Machine-learning estimates, not calculations

Al on Si's site next to interstitial F in 4H-SiC in P63mc was studied in ML-predicted HSE06 hybrid DFT (remark: shallow levels aren't counted), where its (0/2-) level relative to the valence band maximum equals 1.59 eV. Within estimated HSE06 hybrid DFT, Sc on Zr's site next to W on Zr's site in monoclinic ZrO2 in P21/c (remark: shallow levels aren't counted) is found to have a (1+/0) level relative to the valence band maximum of 3.16 eV. La on Hf's site next to W on Hf's site in HfO2 in Pca21 was studied in ML-predicted HSE06 hybrid DFT (remark: shallow levels aren't counted), where its (2+/1+) level relative to the valence band maximum equals 0.45 eV. Within ML-estimated HSE06 hybrid DFT, a complex of a B-on-N antisite and substitutional Ba on the B site in h-BN (remark: shallow levels aren't counted) is found to have a (2-/3-) level relative to the valence band maximum of 5.09 eV. A complex of substitutional Pd and substitutional Sb in Si-I was studied in ML-HSE06 hybrid DFT (remark: shallow levels aren't counted), where its acceptor ionization energy (0/1-) equals 1.01 eV. Zn on Si's site next to interstitial Cr in α-quartz SiO2 in P3221 was studied in surrogate HSE06 hybrid DFT (remark: shallow levels aren't counted), where its (1+/0) level relative to the valence band maximum equals 2.59 eV. Within ML-HSE06 hybrid DFT, a complex of substitutional Mg on the Mo site and substitutional N on the S site in 2H-MoS2 in P6_3/mmc, hexagonal (remark: shallow levels aren't counted) is found to have a (2-/3-) level relative to the valence band maximum of 1.19 eV. A complex of substitutional Be on the Zr site and substitutional Mg on the Hf site in ordered Hf0.5Zr0.5O2 in Pc, monoclinic (compositionally ordered alloy) was studied in estimated HSE06 hybrid DFT (remark: shallow levels aren't counted), where its acceptor ionization energy (0/1-) equals 1.47 eV. Within ML-estimated HSE06 hybrid DFT, a complex of substitutional Zn on the Al site and H in an interstitial position in θ-Al2O3 (remark: shallow levels aren't counted) is found to have a (1+/0) level relative to the valence band maximum of 0.34 eV. A complex of substitutional As and Cl in an interstitial position in diamond (C) was studied in ML-estimated HSE06 hybrid DFT (remark: shallow levels aren't counted), where its (2+/1+) level relative to the valence band maximum equals 1.66 eV. A complex of substitutional Mg on the Ga site and Ni in an interstitial position in beta-Ga2O3 was studied in surrogate HSE06 hybrid DFT (remark: shallow levels aren't counted), where its (2+/1+) level relative to the valence band maximum equals 0.12 eV.